Values estimated by a neural network for real and hypothetical materials (not first-principles results):

magnesium diphosphate (space group P21/c) (300 K) was studied in ML-r²SCAN, where its median heat-carrier lifetime equals 6.0 ps.

Within ML-r²SCAN+rVV10, NaSmSe2 (space group R-3m) (300 K) is found to have a median heat-carrier lifetime of 8.7 ps.

Within ML-r²SCAN+rVV10, K7Na3Al3Cu2As7 (space group Ibam) (300 K) is found to have a median heat-carrier lifetime of 6.7 ps.

Within ML-r²SCAN+rVV10, LiLaGeS4 (space group P3) (300 K) is found to have a median heat-carrier lifetime of 12.6 ps.

Within ML-r²SCAN, Ca3InAs3 (space group P-1) (300 K) is found to have a median heat-carrier lifetime of 8.9 ps.

Within ML-r²SCAN, CuAlCr4Se8 (space group F-43m) (300 K) is found to have a median heat-carrier lifetime of 49 ps.

As2MgO2 (space group C2/c) (300 K) was studied in ML-r²SCAN+U, where its median heat-carrier lifetime equals 12.2 ps.

Within ML-r²SCAN, SrDy2S4 (space group Pnma) (at 300 K) is found to have a median heat-carrier lifetime of 11.4 ps.

Ca2ZnSbN (space group P21/m) (300 K) was studied in ML-r²SCAN+rVV10, where its median heat-carrier lifetime equals 11.2 ps.

Te2SO4F6 (space group P212121) (at 300 K) was studied in ML-r²SCAN, where its median heat-carrier lifetime equals 4.6 ps.

MgAl2TeSe3 (space group P1) (300 K) was studied in ML-r²SCAN+rVV10, where its median heat-carrier lifetime equals 36.2 ps.

Within ML-r²SCAN+U, CoScO3 (space group P-1) (300 K) is found to have a median heat-carrier lifetime of 11.2 ps.

Na3Sb (space group P63/mmc) (at 300 K) was studied in ML-r²SCAN, where its median heat-carrier lifetime equals 4.8 ps.

CuRu2(P2O7)2 (space group P-1) (300 K) was studied in ML-r²SCAN, where its median heat-carrier lifetime equals 7.8 ps.

Sb2CoRuO6 (space group C2/c) (at 300 K) was studied in ML-r²SCAN+U, where its median heat-carrier lifetime equals 11.9 ps.

zinc hexafluoroantimonate (space group C2) (300 K) was studied in ML-r²SCAN+rVV10, where its median heat-carrier lifetime equals 5.1 ps.

LiLuTe2 (space group P3m1) (300 K) was studied in ML-r²SCAN, where its median heat-carrier lifetime equals 31.4 ps.

Within ML-r²SCAN+U, Gd2Tl5Rh3F20 (space group Cm) (300 K) is found to have a median heat-carrier lifetime of 3.30 ps.

Within ML-r²SCAN, Pb6O11(OH)2 (space group C2/m) (300 K) is found to have a median heat-carrier lifetime of 8.4 ps.

CaYB3O7 (space group C2221) (300 K) was studied in ML-r²SCAN, where its median heat-carrier lifetime equals 4.5 ps.

HgCd3S4 (space group P-43m) (at 300 K) was studied in ML-r²SCAN+rVV10, where its median heat-carrier lifetime equals 6.9 ps.

MgTm2ZnO5 (space group Pnma) (300 K) was studied in ML-r²SCAN, where its median heat-carrier lifetime equals 25.4 ps.

Within ML-r²SCAN, BaSi6ON8 (space group Imm2) (300 K) is found to have a median heat-carrier lifetime of 6.7 ps.

V2Cu3Bi2WO13 (space group P1) (300 K) was studied in ML-r²SCAN+U, where its median heat-carrier lifetime equals 6.7 ps.

SiAs2Se5 (space group C2) (at 300 K) was studied in ML-r²SCAN+rVV10, where its median heat-carrier lifetime equals 8.7 ps.

Within ML-r²SCAN, PRhO3 (space group Pnma) (at 300 K) is found to have a median heat-carrier lifetime of 14.2 ps.

CuGaSeS (space group Cc) (300 K) was studied in ML-r²SCAN, where its median heat-carrier lifetime equals 64 ps.

Fe2Pd2O7 (space group Fd-3m) (300 K) was studied in ML-r²SCAN+U, where its median heat-carrier lifetime equals 10.1 ps.

Within ML-r²SCAN+U, Li2NiO2 (space group C2/c) (300 K) is found to have a median heat-carrier lifetime of 8.0 ps.

Rb4ZrTe4 (space group P42/nmc) (300 K) was studied in ML-r²SCAN+rVV10, where its median heat-carrier lifetime equals 8.1 ps.

Within ML-r²SCAN, gadolinium orthoniobate (space group C2/c) (300 K) is found to have a median heat-carrier lifetime of 5.6 ps.

SrMgIn4O8 (space group R3m) (300 K) was studied in ML-r²SCAN, where its median heat-carrier lifetime equals 16.8 ps.